Estimated by a model fitted to DFT

| Crystal | System | Theory | Remark | Result |
|---|---|---|---|---|
| bixbyite indium(III) oxide | complex formed by an indium monovacancy and a lutetium substitutional on indium (V_In–Lu_In) | ML-predicted HSE06 | - | E_bind (Lu_In^{0} + V_In^{-3} ⇌ (Lu_In-V_In)^{-3}, positive if bound) 0.15 eV |
| rhombohedral perovskite LAO | complex formed by a carbon interstitial defect and a hafnium substitutional on lanthanum (C_i–Hf_La) | surrogate HSE06 | shallow levels aren't counted | charge-state transition level (+2/+1) referenced to the VBM 2.83 eV |